Approximate values: calculated results with some random noise added.

Approximate r2SCAN (VASP, relaxed) puts the electron barrier height shift for the a-Ti0.50(Si,Ge)0.50/Si0.5Ge0.5 junction with Si replaced by S at site 2 of the amorphous layer (neighbors: 5 Ti + 2 Si, sample 4) at 0.06 eV.
The approximate HSE06 with spin–orbit coupling prediction for the electron barrier height shift of substitutional B on Si site 4 of plane 3, with 4 Si nearest neighbors, in sample 2 of an amorphous Pt0.50Si0.50 contact to Si is 0.38 eV.
As for an As–S defect pair (AsC–SC) in diamond (carbon) (remark: As_C–S_C(0) has rearranged away from the named sites; the host may rearrange around As_C–S_C(0)), the binding energy of the complex (neutral defects, positive = bound) with approximate HSE06 comes out at about 2.61 eV.
Note on Al on In's site next to N on O's site in bixbyite In2O3 (Ia-3): energy of the lowest-lying structure found with net charge -1 and pair distance 4.01 Å, referenced to the closest pair with approximate r2SCAN is -0.23 eV.
In approximate HSE06, the migration energy in the (0 0 1) plane associated with diffusion of interstitial Au in aluminum nitride (AlN) (charge state -1) is 0.49 eV.
The entry for Li as an interstitial at the interface of GaAs on Ge(110) (1.46×10¹⁴ per cm²) records the approximate r2SCAN ΔE for impurity transfer (bulk Ge → bulk GaAs) as about 0.18 eV.
In the case of the In0.5625Al0.4375As0.875Sb0.125–In0.5625Al0.4375As0.5625P0.4375 heterointerface grown on InP(001), the valence band offset E_v(In0.5625Al0.4375As0.875Sb0.125) − E_v(In0.5625Al0.4375As0.5625P0.4375) from approximate HSE06 with spin–orbit coupling is 0.38 eV.
This section concerns Be in place of Al or In at the interface of In0.5Al0.5As on InP(001) (1.43×10¹⁴ per cm²), whose energy for Al-site substitution in the In0.5Al0.5As interior with respect to the main interfacial site in approximate HSE06 is about 0.05 eV.
Within approximate r2SCAN, the most negative segregation energy for La dissolved in Ta at 650 K comes to -1.39 eV.
For B_Si at the a-Ti0.50(Si,Ge)0.50/Si0.5Ge0.5 contact (sample 14, plane 4, site 1, neighbours: 2 Ge, 2 Si), the ΔE_seg (bulk reference) expected from approximate r2SCAN (VASP, relaxed, k points: 6) is -0.3 eV.
